Estimates, from a fitted model

For each compound: ML-estimated atomic volume [Å³]; ML-estimated Debye temperature [K]; ML-estimated bulk modulus B [gigapascals]
I-43d Ni15Ge4 = 11.30, 391, 190
Si3H5WO3F4 = 13.15, 251, 17
YbSi₈Cu₄ = 15.14, 434, 120
RbSmV4O12 = 15.30, 335, 61
monoclinic HgH₅C₂CeO₃ (P2₁/c) = 11.37, 261, 31
TlIn₆AuC₃F₁₂ = 17.40, 178, 29
NdCuTe₂ = 26.3, 209, 55
zirconium(II) fluoride = 13.06, 382, 80
Cs3AsS3 = 35.8, 138, 15
Na₅Pt₂F₁₃ = 13.02, 275, 34
Ba₄Sn₂Cd₇ = 31.9, 176, 33
monoclinic ZnH₂SeO₅ (C2/c) = 10.61, 359, 50
trigonal MnRu₂O₆ (P-31m) = 10.21, 531, 220
La₅Ga₂Cl₉ = 28.8, 219, 38
K2Sr3H6S2.98Se0.02O16 = 12.31, 336, 41
Ag₂TaSe₃ = 23.4, 151, 36
K₃Ti₆CrGe₆ = 20.8, 309, 61
Ag₀.₁₄Ni₀.₈₆O = 9.64, 490, 180
Ba₂SrV₂CoF₁₄ = 13.86, 329, 58
trigonal NaLaFeC₆N₆ (P-31c) = 17.29, 282, 31
Ni3AsBrO4 = 13.71, 345, 68
cubic EuNi₄As₁₂ (Im-3) = 17.84, 320, 100
Tb₄GaBiS₉ = 22.2, 269, 69
KNaPrTa₀.₀₄Nb₀.₉₆O₅ = 15.25, 376, 76